Compound; Space group; Case; Functional; Remark; Result
tetragonal NaFeS2(001) slab; No. 140; from the bulk band edges; ML-r²SCAN; -; ionization potential 4.90 eV
Ta2N3F; P21; (10-1) surface; ML-r²SCAN; -; ionization potential 6.58 eV
MgLa on InGaAs2(110); -; -; ML-r²SCAN with HSE06 band edges; this method failed a lab check; electron injection barrier -0.12 eV
orthorhombic In4Sb2O9(001) slab; No. 55; -; ML-RPBE; -; N adsorption energy (RPBE) 2.65 eV
LaRh2(110)/GaSe(0001) [P6_3/mmc] Schottky contact, coincidence cell 2; -; -; ML-r²SCAN+rVV10 with HSE06 band edges; this method failed a lab check; electron injection barrier 0.54 eV
orthorhombic GdYScSbO7(101) slab; No. 74; -; ML-r²SCAN; -; ionization potential 5.80 eV
NbCr2/CdZnTe2(001) metal-semiconductor junction; -; -; ML-r²SCAN; -; interface energy 0.95 J/m2
cubic Na2TlSb; No. 225; Tl_i center; ML-HSE; further charges may be stable; trap level Et − Ev (0/+1) 0.48 eV
orthorhombic KNaLiTlMo6Se8; No. 45; temperature: 300; ML-r²SCAN; -; direction-averaged phonon thermal conductivity of the isotopically pure crystal at room temperature from the Boltzmann transport equation with r2SCAN 0.61 W/(m K)
rhombohedral Nb3Ru3Si2; No. 155; -; ML-r²SCAN; -; K0 241 GPa
InxGa1−xAs (x = 0.9375)–AlSb heterointerface, strained to InP (110); -; -; ML-HSE06 + SOC; this method failed a lab check; CBO (AlSb − In0.9375Ga0.0625As) 0.84 eV
monoclinic C4H10Co2Cs2O12P4; No. 14; -; ML-HSE; -; estimated E_gap 4.91 eV
K0.5Na0.5Nb0.75Sb0.25O3–BaxSr1−xTiO3 (x = 0.5) heterointerface, strained to LSAT (001); -; -; an ML model of a dielectric-dependent hybrid + SOC; this method failed a lab check; VBO (K0.5Na0.5Nb0.75Sb0.25O3 − Ba0.5Sr0.5TiO3) -0.64 eV
tantalum lead oxide glass (Pb/(Ta+Pb) = 0.46); -; -; ML-r²SCAN with HSE06's shift; "a learned potential made the glass; this method failed a lab check"; estimated E_Tauc 3.98 eV
Au(110)/GeSe monolayer; -; -; ML-r²SCAN+rVV10; -; rigid work of separation 1.11 J/m2
MgCd3Se4; P-43m; Se migration by the vacancy mechanism, charge: -2, path: the easiest; ML-HSE06 on a learned potential's paths; -; activation energy for migration 1.15 eV
orthorhombic MgGeAsP; No. 24; -; ML-r²SCAN; -; shear modulus 31.7 GPa
trigonal Ti3PtAu2GaN2(0001) slab; No. 164; -; an ML model of the study of adsorption in HSE06 (starting from r²SCAN+rVV10's structures); -; S adsorption energy (HSE06) 0.21 eV
amorphous La0.7Er0.3O1.5 on GaN; -; -; ML-r²SCAN with hybrid band edges; "a learned potential made the glass; this method failed a lab check; 4f levels left out"; CBO (La0.7Er0.3O1.5 − GaN) 1.61 eV
hexagonal Ni2SnTe2(0001) slab; No. 194; -; ML-RPBE; -; N adsorption energy (RPBE) 2.55 eV
triclinic Sr12BiSi7O32; No. 1; -; ML-r²SCAN; -; K0 81 GPa
triclinic La4YSc3Ir6Rh3(001) slab; No. 1; -; ML-r²SCAN; -; work function 2.94 eV
monoclinic Fr2Li3Br5; No. 12; -; ML-DD-r²SCANH with spin-orbit coupling; -; estimated E_gap 6.87 eV
rhombohedral Sr3Al4Bi6As; No. 160; -; ML-r²SCAN+rVV10; -; K0 40.0 GPa
Ti8C5(0001)/Ge4As2Te7(0001) Schottky contact; -; -; ML-r²SCAN+rVV10 with HSE06 band edges; this method failed a lab check; electron injection barrier -0.10 eV
CoSi2(110)/GeSe monolayer; -; -; ML-r²SCAN+rVV10; -; rigid work of separation 1.85 J/m2
PbSnO3–YScO3 heterointerface, strained to BaSnO3 (001); -; -; an ML model of a dielectric-dependent hybrid + SOC; this method failed a lab check; CBO (YScO3 − PbSnO3) 2.74 eV
TbMoO4Br; P-1; (100) surface, from the bulk band edges; ML-r²SCAN; 4f levels left out; ionization potential 7.81 eV
SrTa2N4; Cmcm; N on Sr's site; ML-HSE; further charges may be stable; trap level Et − Ev (0/+1) 0.72 eV
Ir(F) alloy at 400 K; -; -; ML-r²SCAN; -; grain boundary segregation free energy -1.61 eV
amorphous As49B18Te33; -; -; ML-r²SCAN with HSE06's shift; "a learned potential made the glass; this method failed a lab check"; estimated E_Tauc 0.89 eV
monoclinic HfF4; No. 14; V_F center; ML-DD-RSH-CAM; further charges may be stable; trap level Et − Ev (0/+1) 8.97 eV